ML-r²SCAN+rVV10 gives lithium(110)/LaCuO3(10-14) (remark: this method failed a lab check) a work of separation of 4.92 J/m². ML-r²SCAN+rVV10 gives magnesium molybdate (010)/molybdenum monoboride (001) (remark: this method failed a lab check) a work of separation of 0.89 J/m². ML-r²SCAN+rVV10 predicts that sodium(110)/SiC2N4(111) (remark: this method failed a lab check) has a work of separation of 1.08 J/m². ML-r²SCAN+rVV10 predicts that tricalcium tungstate (001)/calcium oxide (100) (remark: this method failed a lab check) has a work of separation of 1.20 J/m². ML-r²SCAN+rVV10 gives ceria(111)/LiC(101) (remark: this method failed a lab check) a work of separation of 0.89 J/m². ML-r²SCAN+rVV10 gives potassium fluoride (100)/beryllium sulfide (110) (remark: this method failed a lab check) a work of separation of 0.22 J/m². ML-r²SCAN+rVV10 predicts that scandium oxide (100)/aluminum nitride (11-20), lattice match 2 (remark: this method failed a lab check) has a work of separation of 1.68 J/m². ML-r²SCAN+rVV10 predicts that P63/m Si3N4(10-10) on Pna21 ZnSiN2(100) (remark: this method failed a lab check) has a work of separation of 3.03 J/m². ML-r²SCAN+rVV10 gives holmium(10-11)/lanthanum tristannide (111) (remark: this method failed a lab check) a work of separation of 2.26 J/m². ML-r²SCAN+rVV10 predicts that dititanium nitride (111)/thallium indium disulfide (0001) (remark: this method failed a lab check) has a work of separation of 1.36 J/m². ML-r²SCAN+rVV10 gives beryllium selenide (110)/zinc selenide (110) (remark: this method failed a lab check) a work of separation of 0.54 J/m². ML-r²SCAN+rVV10 gives C2/c CaAl4O7(110) on I41/amd TiO2(112) (remark: this method failed a lab check) a work of separation of 1.66 J/m². ML-r²SCAN+rVV10 gives AuSn4(010)/copper zinc germanium selenide (001) (remark: this method failed a lab check) a work of separation of 0.66 J/m². ML-r²SCAN+rVV10 predicts that HoHg(111)/yttrium scandate (001) (remark: this method failed a lab check) has a work of separation of 2.07 J/m². ML-r²SCAN+rVV10 predicts that tin monoxide (001)/tricalcium tungstate (10-1) (remark: this method failed a lab check) has a work of separation of 0.52 J/m². ML-r²SCAN+rVV10 predicts that potassium sulfate (010)/SrIn2P2(0001), lattice match 2 (remark: this method failed a lab check) has a work of separation of 0.54 J/m². ML-r²SCAN+rVV10 gives vanadium phosphide (10-10)/potassium hexachlorostannate (110) (remark: this method failed a lab check) a work of separation of 0.34 J/m². ML-r²SCAN+rVV10 gives Ba3As2O8(0001)/Ba2ZnBi2(010) (remark: this method failed a lab check) a work of separation of 0.50 J/m². ML-r²SCAN+rVV10 gives Fm-3m NaH(100) on Fm-3m NbC(100) (remark: this method failed a lab check) a work of separation of 0.81 J/m². ML-r²SCAN+rVV10 predicts that sodium chloride (100)/Y3GaO6(110) (remark: this method failed a lab check) has a work of separation of 0.60 J/m². ML-r²SCAN+rVV10 predicts that barium tungstate (001)/dicopper tin trisulfide (010) (remark: this method failed a lab check) has a work of separation of 0.66 J/m². ML-r²SCAN+rVV10 predicts that P63/mmc NiSb(10-10) on I-42d CuAlTe2(001) (remark: this method failed a lab check) has a work of separation of 0.78 J/m². ML-r²SCAN+rVV10 gives 4H silicon carbide (10-10)/Sb2TeSe2(0001) (remark: this method failed a lab check) a work of separation of 0.90 J/m². ML-r²SCAN+rVV10 gives P63/mmc MnTe(0001) on I-42d CuInSe2(101) (remark: this method failed a lab check) a work of separation of 0.64 J/m². ML-r²SCAN+rVV10 predicts that P-421m BaS3(101) on Pnma Sb2S3(100) (remark: this method failed a lab check) has a work of separation of 0.39 J/m². ML-r²SCAN+rVV10 predicts that P-3m1 TiTe2(0001) on Pnna GeAsSe(001) (remark: this method failed a lab check) has a work of separation of 0.25 J/m². ML-r²SCAN+rVV10 gives LaCd(110)/zinc diarsenide (010) (remark: this method failed a lab check) a work of separation of 1.72 J/m². ML-r²SCAN+rVV10 predicts that I41/amd Mo2N(100) on P63/mmc Hf(0001) (remark: this method failed a lab check) has a work of separation of 4.43 J/m². ML-r²SCAN+rVV10 predicts that Pd3S(111)/gold(100), lattice match 3 (remark: this method failed a lab check) has a work of separation of 2.43 J/m². ML-r²SCAN+rVV10 predicts that Fm-3m YB12(100) on Pbca PdS2(001) (remark: this method failed a lab check) has a work of separation of 1.32 J/m². ML-r²SCAN+rVV10 predicts that Fm-3m ThO2(111) on P3221 CaIr2P2(10-10) (remark: this method failed a lab check) has a work of separation of 1.11 J/m². ML-r²SCAN+rVV10 predicts that nickel(111)/NdHg(110) (remark: this method failed a lab check) has a work of separation of 3.02 J/m².